# Machine-learning estimates for possibly hypothetical materials (not first-principles results)

compound, space group, theory, remark, result
InGaSeO, "P2₁, #4", ML-HSE06, -, predicted band gap 1.1 eV
film of Sb₂Te (0001) on CaPdF₆ (011̄2), -, ML-r²SCAN+rVV10 with HSE06 band edges, this method failed a lab check, electron barrier 0.7 eV
Zn₃Cu(101̄0) surface, "P6₃/mmc, #194", ML-RPBE, -, adsorption energy of H by RPBE 0.2 eV
KCd₂AlO₄, "I4̄2m, #121", ML-r2SCAN, -, formation energy -2.0 eV/atom
Ta₇Co₃Ge₂N₂O₂₁, "Cmmm, #65", ML-r2SCAN, -, shear modulus 92 GPa
La₉Ni₂₄Pt₂Au, "P4̄, #81", ML-r2SCAN, -, shear modulus 38 GPa
SrYZnRuO₆, "Pc, #7", ML-r²SCAN and HSE06, -, static dielectric constant 22
HfGa₃/GaN (101̄0) Schottky contact, -, ML-r²SCAN with HSE06 band edges, this method failed a lab check, electron barrier 0.5 eV